Approximate values from a learned model for known or invented materials.

Sn0.4Zn0.3Al0.3Ox glass by ML-r2SCAN+rVV10 (remark: a learned potential made the glass) -> formation energy -2.14 eV/atom
Pt2B(0001) [P63/mmc] on a NiSi2(110) [Fm-3m] substrate, lattice match 2 by ML-r2SCAN+rVV10 (remark: this method failed a lab check) -> work of separation 3.56 J/m²